Estimates for ideal, clean interfaces

a Fm$\bar{3}$m HfB$_{12}$(100)/Pm$\bar{3}$m YZn(100) junction was studied in ML-r2SCAN+rVV10, where its interfacial work of separation equals 4.15 J m-2.
Within ML-r2SCAN+rVV10, Zr(0001) on Cu2O(111) (cuprite structure) (remark: this method failed a lab check: a work of adhesion's change between two substrates) is found to have an interfacial work of separation of 4.49 J m-2.
Pbcn V2C(110) on Fm-3m YN(100) was studied in ML-r2SCAN+rVV10 (remark: this method failed a lab check: work of separation), where its interfacial work of separation equals 2.35 J m-2.
Within ML-r2SCAN+rVV10, the HfGeO$_4$(001) (scheelite type)/Mg(0001) interface (remark: this method failed a lab check: a work of adhesion's change between two substrates) is found to have an interfacial work of separation of 1.34 J m-2.
Within ML-r2SCAN+rVV10, Pnnm PtO2(010) on F-43m GaAs(110) is found to have an interfacial work of separation of 2.14 J m-2.
Within ML-r2SCAN+rVV10, a Pm$\bar{3}$m YAg(111)/P6$_3$/mmc Na$_3$Sb(0001) junction (remark: this method failed a lab check: work of separation) is found to have an interfacial work of separation of 1.3 J m-2.
a P4/mbm Mo$_3$B$_2$(100)/Fm$\bar{3}$m Cu(111) junction was studied in ML-r2SCAN+rVV10, where its interfacial work of separation equals 3.98 J m-2.
Within ML-r2SCAN+rVV10, an Im$\bar{3}$m Nb(110)/I$\bar{4}$2d CuInSe$_2$(103) junction (remark: this method failed a lab check: work of separation) is found to have an interfacial work of separation of 2.76 J m-2.
Within ML-r2SCAN+rVV10, Im-3m V(111) on P-3m1 HfS2(0001) (remark: this method failed a lab check: work of separation) is found to have an interfacial work of separation of 2.22 J m-2.
a Cmcm CaAg(111)/Fm$\bar{3}$m Th(100) junction was studied in ML-r2SCAN+rVV10, where its interfacial work of separation equals 1.41 J m-2.
Within ML-r2SCAN+rVV10, Ti(0001) on CaMoO4(001) (scheelite structure) (remark: this method failed a lab check: a work of adhesion's change between two substrates) is found to have an interfacial work of separation of 3.2 J m-2.
Within ML-r2SCAN+rVV10, an I4/mcm Ta$_2$B(001)/I$\bar{4}$2d CdSnP$_2$(100) junction (remark: this method failed a lab check: work of separation) is found to have an interfacial work of separation of 3.14 J m-2.